A fitted model's guesses for known or invented materials.

We ran ML-r2SCAN+rVV10 on amorphous Mo62Ca31P7 oxide (remark: a learned potential made the glass) and found that its density (d) is 4.3 g/cm^3.